La2ZnPtO6 (P21/c), temperature: 300 K by ML-r2SCAN+U -> specific-heat-weighted anharmonic phonon linewidth in percent of frequency 2.76
La3Sc3Cr2N10 (P-6) by ML-r2SCAN+rVV10 -> elastic tensor component C11 239 GPa
Ti6Mn3Cd3O2 (Fd-3m) by ML-DFT-r2SCAN -> transverse acoustic velocity 3.26 km s⁻¹
FrCu3S2 (P2/m) by ML-r2SCAN + spin-orbit coupling -> r²SCAN energy gap with spin-orbit interaction 1.23 eV